Predictions of a model fitted to DFT for real and hypothetical materials:

72.1Al2O3–20.2La2O3–7.7SiO2 glass (mol%) by ML-r²SCAN+rVV10 (remark: a learned potential made the glass) → volumetric mass density 3.97 g/cm³
70.1SiO2–19.5Y2O3–10.4Al2O3 glass (mol%) by ML-r²SCAN+rVV10 (remark: a learned potential made the glass) → volumetric mass density 3.37 g/cm³
Si58Ti34Zr8 glass by ML-r2SCAN (remark: a learned potential made the glass) → volumetric mass density 4.47 g/cm³
Mg0.55Si0.45O1.128N0.215 glass by ML-r²SCAN+rVV10 (remark: a learned potential made the glass) → volumetric mass density 2.86 g/cm³
59.2SiO2–25.4Al2O3–15.5B2O3 glass (mol%) by ML-r²SCAN+rVV10 (remark: a learned potential made the glass) → volumetric mass density 2.34 g/cm³
amorphous Hf70Zr23Si7 oxynitride with 14% N by ML-r²SCAN+rVV10 (remark: a learned potential made the glass) → volumetric mass density 8.27 g/cm³
Co63Ta31Ga6 glass by ML-r2SCAN (remark: a learned potential made the glass) → volumetric mass density 12.40 g/cm³
In11S80Te9 glass by ML-r²SCAN+rVV10 (remark: a learned potential made the glass) → volumetric mass density 3.06 g/cm³